Machine-learning estimates, not calculations

Formula; Theory; Remark; Work of separation [J/m²]
C2/c Pd5B2(201) on Im-3m Nb(100); surrogate r2SCAN+rVV10; -; 4.09
Sr(111) deposited on C(0001) (graphite structure); surrogate r2SCAN+rVV10; this method failed its lab check; 0.68
Fm-3m LaTe(100) on Pnma LaAsTe(101); surrogate r2SCAN+rVV10; this method failed a lab check: work of separation; 0.89
P6₃/mmc Os(101̄0) grown on C2/m MnPS₃(001); surrogate r2SCAN+rVV10; this method failed a lab check: work of separation; 1.56
P4₁32 Ta₃Al₂C(100) grown on Pm3̄m LiTl(110); surrogate r2SCAN+rVV10; -; 2.19
Pnma SrRuO₃(010) grown on Pm3̄m ScPt(110); surrogate r2SCAN+rVV10; -; 4.28
Fm3̄m Fe₃Si(100) grown on Fm3̄m GdSb(100); surrogate r2SCAN+rVV10; -; 2.7
K(110) on Hf-ended SrHfO3(101) (orthorhombic perovskite structure); surrogate r2SCAN+rVV10; this method failed a lab check: a work of adhesion's change between two substrates; 0.69
Fm3̄m LaSe(100) grown on F4̄3m InAs(100); surrogate r2SCAN+rVV10; this method failed a lab check: work of separation; 1.37
Fm-3m LaSe(100) on P63/mmc SrAgP(10-14); surrogate r2SCAN+rVV10; this method failed a lab check: work of separation; 0.9
P6₃/mcm Zr₅Al₃C(0001) grown on R3̄m NaInSe₂(011̄2); surrogate r2SCAN+rVV10; this method failed a lab check: work of separation; 2.25
R3̄m CuGaO₂(011̄2) grown on C2/m BaBiO₃(111); surrogate r2SCAN+rVV10; -; 1.09
P2₁/c Co₂Al₉(001) grown on P3̄m1 HfS₂(0001); surrogate r2SCAN+rVV10; this method failed a lab check: work of separation; 0.79
P4₂/mnm CoGa₃(100) grown on Cmcm BaPd(010); surrogate r2SCAN+rVV10; -; 1.91
Y(0001) deposited on NbN(001) (rock salt structure); surrogate r2SCAN+rVV10; this method has passed no lab check, and failed one on pairs that react; 2.68
Imm2 Cu2SnTe3(010) on C2/m HgCdO2(11-1); surrogate r2SCAN+rVV10; this method failed a lab check: work of separation; 0.51
Fm3̄m Ag(111) grown on P6₃/mmc WB₂(101̄2); surrogate r2SCAN+rVV10; -; 2.26
R3̄m RbPrSe₂(101̄1) grown on F4̄3m BeTe(110); surrogate r2SCAN+rVV10; -; 0.21
Pa3̄ PdAs₂(110) grown on P4/mmm CoPt(100); surrogate r2SCAN+rVV10; -; 2.82
Pm3̄m HfRu(100) grown on I4₁/a CaMoO₄(001); surrogate r2SCAN+rVV10; this method failed a lab check: work of separation; 2.74
Pd(111) deposited on NiSi₂(110) (fluorite structure); surrogate r2SCAN+rVV10; this method has passed no lab check, and failed one on pairs that react; 4.07
Im3̄m Ta(110) grown on P4/nmm ZrSiSe(001); surrogate r2SCAN+rVV10; -; 2.08
Im3̄m Nb(100) grown on Fm3̄m Al(100); surrogate r2SCAN+rVV10; -; 3.62
Fm3̄m ScSb(100) grown on C2/m NbAs₂(201̄); surrogate r2SCAN+rVV10; -; 1.23
Cu(111) deposited on B-terminated MoB₂(0001) (rhombohedral MoB₂ structure); surrogate r2SCAN+rVV10; this method has passed no lab check, and failed one on pairs that react; 3.25
Cmcm ZrSi(001) grown on Fm3̄m MgSe(100); surrogate r2SCAN+rVV10; this method failed a lab check: work of separation; 0.86
I4̄2d CuInSe₂(101) grown on I4̄2d ZnGeAs₂(101); surrogate r2SCAN+rVV10; -; 0.87
Fm3̄m Co₂MnSi(110) grown on Pnma MoO₃(100); surrogate r2SCAN+rVV10; this method failed a lab check: work of separation; 1.32
Fd3̄m TiW(110) [bcc (110)] grown on Fm3̄m ZrN(100); surrogate r2SCAN+rVV10; -; 2.7
Fm3̄m Rh₂P(111) grown on P6₃/mcm Sc₅Si₃(0001); surrogate r2SCAN+rVV10; -; 3.28
Pm3̄m YMg(100) grown on P4̄m2 CdZnTe₂(001) [zincblende (100)]; surrogate r2SCAN+rVV10; this method failed a lab check: work of separation; 1.92
C2 Ni₅Ge₃(100) grown on Pm3̄m Cu₃Au(110); surrogate r2SCAN+rVV10; -; 3.09